Rough figures, taken from calculations and perturbed at random

At the approximate HSE level, Si_Al-Vac_Al in θ-aluminium oxide in C2/m (remark: the host may rearrange around Si_Al–v_Al(+2); the host may rearrange around Si_Al–v_Al(+1)) shows a (+/2+) double donor level above the valence band of 0.01 eV. According to approximate HSE, Si_La-Si_La in hexagonal lanthanum(III) oxide in P-3m1 has a pair binding energy (positive = bound) for EF = Ev + Eg/2 of 0.16 eV. At the approximate HSE level, La_Hf-Zr_Hf in ferroelectric orthorhombic hafnium dioxide (remark: the host may rearrange around La_Hf–Zr_Hf(+1); the host may rearrange around La_Hf–Zr_Hf(+2)) shows a (+/2+) double donor level above the valence band of 0.84 eV. At the approximate HSE level, interstitial H (H_i) diffusion in monoclinic zirconium oxide (ZrO2) in P21/c (monoclinic, q = +1) shows a migration energy in the (1 0 0) plane of 0.42 eV. According to approximate HSE, B_Si-Fe_i in diamond cubic silicon in Fd-3m has a pair binding energy (positive = bound) for p-type limit, EF = Ev of 0.65 eV. According to approximate HSE, B_Ge-Sn_Ge in diamond-cubic germanium has a pair binding energy (positive = bound) for neutral pair from neutral constituents of 0.51 eV. According to approximate r²SCAN, He migration by the interstitial mechanism in GeO2 in P42/mnm (rutile, charge 0) has a migration barrier along [0 0 1] of 0.16 eV. At the approximate HSE level, Cu_Ga-Te_As in zinc-blende gallium(III) arsenide in F-43m shows a (-/0) acceptor level above the valence band of -0.25 eV. At the approximate HSE level, B_Si-Vac_Si in 4H-silicon carbide (remark: B_Si–v_Si can rearrange into a lower defect; v_Si can rearrange into a lower defect) shows a pair binding energy (positive = bound) for (B_Si-Vac_Si)^{3-} from B_Si^{-} + Vac_Si^{2-} of -0.53 eV. At the approximate HSE level, Al_B-O_N in h-boron nitride in P63/mmc shows a pair binding energy (positive = bound) for (Al_B-O_N)^{0} from Al_B^{0} + O_N^{0} of 2.19 eV. According to approximate HSE, C_O-Hf_Ga in β-gallia in C2/m (remark: C_O–Hf_Ga(+5) may not be converged; the host may rearrange around C_O–Hf_Ga(+5)) has a pair binding energy (positive = bound) for (C_O-Hf_Ga)^{5+} from C_O^{4+} + Hf_Ga^{+} of -2.42 eV. At the approximate HSE level, Y_Hf-H_i in zircon-type hafnium orthosilicate shows a pair binding energy (positive = bound) for (Y_Hf-H_i)^{+} from Y_Hf^{0} + H_i^{+} of 0.05 eV.